Q: What does ML-r²SCAN give for Ba2ScCu3Sn4Ge3Pt2 (No. 38)?
A: The Poisson ratio is 0.307.

Q: What does ML-r²SCAN give for MgAg14Ga (Amm2)?
A: The Poisson ratio is 0.377.

Task: estimate the ML-r²SCAN result for ErGa4Cd (No. 216).
Answer: Poisson ratio 0.353

Q: What does ML-r²SCAN give for Y2RhGeSn (C2/m)?
A: The Poisson ratio is 0.267.

Q: What does ML-r²SCAN give for Cu3ZnNb4O14 (P1)?
A: The Poisson ratio is 0.302.

Q: What does ML-r²SCAN give for La2CuNiO6 (C2/m)?
A: The Poisson ratio is 0.354.

Q: What does ML-r²SCAN give for Ta6CoN (No. 200)?
A: The Poisson ratio is 0.290.

Task: estimate the ML-r²SCAN result for In2Ga8Al (No. 123).
Answer: Poisson ratio 0.425

Q: What does ML-r2SCAN+rVV10 give for C24H30YN4O10S2 (No. 5)?
A: The Poisson ratio is 0.327.

Task: estimate the ML-r²SCAN result for VTi2Si (No. 131).
Answer: Poisson ratio 0.282

Task: estimate the ML-r2SCAN+rVV10 result for Ba2CaO3 (No. 71).
Answer: Poisson ratio 0.282

Q: What does ML-r²SCAN give for Sc4CdIr5 (No. 123)?
A: The Poisson ratio is 0.300.

Task: estimate the ML-r²SCAN result for MnZn3Co2Ni6 (R-3).
Answer: Poisson ratio 0.323

Q: What does ML-r²SCAN give for TiP4Ir3Pt3 (No. 8)?
A: The Poisson ratio is 0.350.

Q: What does ML-r²SCAN give for BaSc3CuTc3Ge2F2 (No. 2)?
A: The Poisson ratio is 0.291.

Q: What does ML-r2SCAN+U give for Eu2FeTaO6 (Fm-3m)?
A: The Poisson ratio is 0.285.

Task: estimate the ML-r²SCAN result for GdAlF6 (No. 12).
Answer: Poisson ratio 0.303

Task: estimate the ML-r2SCAN+rVV10 result for B18H28Br2O2 (No. 2).
Answer: Poisson ratio 0.299

Q: What does ML-r2SCAN+rVV10 give for ZrCd6Ag8Te12 (No. 148)?
A: The Poisson ratio is 0.370.

Task: estimate the ML-r²SCAN result for Ca3Ti3Nb2SbRh6 (P3m1).
Answer: Poisson ratio 0.346

Task: estimate the ML-r²SCAN result for Hf2Sc3TiZn6 (No. 123).
Answer: Poisson ratio 0.278

Q: What does ML-r²SCAN give for SrNb7O9 (No. 227)?
A: The Poisson ratio is 0.262.

Q: What does ML-r²SCAN give for Cs4Eu2UGe4O16 (No. 2)?
A: The Poisson ratio is 0.292.

Q: What does ML-r²SCAN give for CaLa8Mg3Zn6Ga6Sn3 (No. 2)?
A: The Poisson ratio is 0.232.